# Learned estimates of DFT results for possibly hypothetical materials

According to ML-r2SCAN+rVV10, Ge1 K1 S4 Y1 (P21) has a Debye temperature ΘD based on the mean phonon frequency ⟨ω⟩ of 383 K.
At the ML-r2SCAN+rVV10 level, germanium monoxide (GeO) (Pnma) shows a Debye temperature ΘD based on the mean phonon frequency ⟨ω⟩ of 563 K.